Machine-learning estimates, not calculations

cubic Fe4N(110) on trirutile Bi2MgO6(101) by ML-predicted r2SCAN+rVV10 (remark: this method failed a lab check: work of separation) → work of separation (WoS) 5 J/m²
P63/mmc AlTi4N3(0001) on R3m CsGeI3(11-20) by ML-predicted r2SCAN+rVV10 (remark: this method failed a lab check: work of separation) → work of separation (WoS) 1.9 J/m²
P42/nmc Nb4O5(101) on Im-3m Fe(110) by ML-predicted r2SCAN+rVV10 → work of separation (WoS) 2.4 J/m²
tetragonal NbTe4(100) on rhombohedral NaLuS2(0001) by ML-predicted r2SCAN+rVV10 (remark: this method failed a lab check: work of separation) → work of separation (WoS) 0.4 J/m²
kagome CoSn(10-10) on cubic Co2MnSi(111) by ML-predicted r2SCAN+rVV10 → work of separation (WoS) 3.9 J/m²
hexagonal CuScO2(10-10) on hexagonal MoS2(0001) by ML-predicted r2SCAN+rVV10 → work of separation (WoS) 0.4 J/m²
orthorhombic ZrSi(111) on fcc Pt(110) by ML-predicted r2SCAN+rVV10 → work of separation (WoS) 4.5 J/m²
cubic ScPt3(110) on hexagonal Pr(0001) by ML-predicted r2SCAN+rVV10 → work of separation (WoS) 3.9 J/m²
xenotime TbPO4(110) on cubic GeTe(100) by ML-predicted r2SCAN+rVV10 → work of separation (WoS) 0.3 J/m²
L10 MnPt(001) on hexagonal Cr2AlC(0001) by ML-predicted r2SCAN+rVV10 → work of separation (WoS) 4.8 J/m²
cubic LaSn3(111) on tetragonal LaOF(101) by ML-predicted r2SCAN+rVV10 (remark: this method failed a lab check: work of separation) → work of separation (WoS) 0.8 J/m²
InSe(0001) [P-6m2] on hexagonal CaAgP(10-10) by ML-predicted r2SCAN+rVV10 → work of separation (WoS) 0.7 J/m²
marcasite-type NiSb2(010) on L12 VIr3(110) by ML-predicted r2SCAN+rVV10 → work of separation (WoS) 3.4 J/m²
CsCl-type SmRh(111) on bcc Na(111) by ML-predicted r2SCAN+rVV10 → work of separation (WoS) 1.4 J/m²
cubic ScPt3(100) on orthorhombic KCuO2(010) by ML-predicted r2SCAN+rVV10 (remark: this method failed a lab check: work of separation) → work of separation (WoS) 0.5 J/m²
cubic Fe4N(110) on scheelite-type SrZnF4(001) by ML-predicted r2SCAN+rVV10 (remark: this method failed a lab check: work of separation) → work of separation (WoS) 1 J/m²